Machine-learning estimates for materials that may not exist (not simulated directly).

With ML-r2SCAN, we obtain for rhombohedral CdGa4P4Se in R3m, no. 160 a largest squared electromechanical coupling coefficient for thickness vibration of 0.17 %.
Calculations on SrMgNiH4 in P213 with ML-r2SCAN yield a largest squared electromechanical coupling coefficient for thickness vibration of 0.46 %.